Properties predicted by machine learning for possibly hypothetical materials (not simulated directly).

[ML-HSE06] Be2Ge2As3P (space group C2), C dopant on a P site (remark: further charges may be stable): transition level above valence band (0/-1) = 0.04 eV
[ML-r²SCAN+rVV10 with HSE06 band edges] bismuth(III) iodide (space group P-31m), Sn dopant on a Bi site (remark: further charges may be stable): transition level above valence band (0/-1) = 1.25 eV
[ML-HSE06] TlCuMoW3O14 (space group Cmm2), Cu vacancy (remark: further charges may be stable): transition level above valence band (0/-1) = 0.40 eV
[ML-r²SCAN with HSE06 band edges] tellurium(IV) oxide (space group Cc), F dopant on a Te site (remark: further charges may be stable): transition level above valence band (0/-1) = 1.30 eV
[ML-r²SCAN with HSE06 band edges] lanthanum zirconium oxide (space group C2/m), N dopant on an O site (remark: further charges may be stable): transition level above valence band (0/-1) = 2.10 eV
[ML-HSE06] beta-aluminium trifluoride, Ti dopant on an Al site (remark: further charges may be stable): transition level above valence band (0/-1) = 8.31 eV
[ML-r²SCAN+rVV10 with HSE06 band edges] Zn35SnTe36 (space group Cmc21), P on Te's site (remark: further charges may be stable): transition level above valence band (0/-1) = 0.08 eV
[ML-HSE06] GeSiS3 (space group Fdd2), N dopant on a S site (remark: further charges may be stable): transition level above valence band (0/-1) = 0.88 eV
[ML-r²SCAN+rVV10 with HSE06 band edges] Cd4Te3Se (space group P-43m), Au dopant on a Cd site (remark: further charges may be stable): transition level above valence band (0/-1) = 0.50 eV
[ML-HSE06] MgGd2O4 (space group Pnma), Gd-on-Mg antisite defect (remark: further charges may be stable): transition level above valence band (0/-1) = 5.01 eV
[ML-DD-RSH-CAM] CaAuGaO4 (space group Pnna), O-on-Ca antisite defect (remark: further charges may be stable): transition level above valence band (0/-1) = 2.68 eV
[ML-r²SCAN with HSE06 band edges] SrZn2(AsO4)2 (space group P21/c), Li on Sr's site (remark: further charges may be stable): transition level above valence band (0/-1) = 1.63 eV
[ML-r²SCAN with HSE06 band edges] strontium carbodiimide (space group R-3m), Sr-on-N antisite defect (remark: further charges may be stable): transition level above valence band (0/-1) = 3.72 eV
[ML-HSE06] KNaLaNbO5 (space group P4/nmm), Zr on La's site (remark: further charges may be stable): transition level above valence band (0/-1) = 4.98 eV
[ML-r²SCAN with HSE06 band edges] Ga4SiO8 (space group C2/m), Y on Ga's site (remark: further charges may be stable): transition level above valence band (0/-1) = 4.88 eV
[ML-r²SCAN with HSE06 band edges] BaBe2Si2O7 (space group Pmn2_1), N dopant on an O site (remark: further charges may be stable): transition level above valence band (0/-1) = 2.75 eV